ML estimates for possibly hypothetical materials:

According to ML-HSE06 + SOC, the interface of AlAs with In0.125Al0.875As0.9375P0.0625 grown on GaAs(001) (remark: this method failed a lab check) has a CBM of the second layer relative to the first layer of 0.0 eV. According to ML-r2SCAN, the (111) face of Ba2HF3 (Pn-3m) has a valence band maximum below the vacuum level of 4.8 eV.